# Predictions of a model fitted to DFT for known or invented materials (not simulated directly)

Formula  Space group  Theory  Polaron binding energy for electrons [meV]
monoclinic LaAcS4  Cm  ML-r²SCAN+rVV10 and r²SCAN  55
AgBi3P2Te2  P-4m2  ML-r²SCAN+rVV10 and r²SCAN  4
cubic Ba2CaSeO6  Fm-3m  ML-r²SCAN  136
rhombohedral Sr2Th7O16  R-3  ML-r²SCAN  271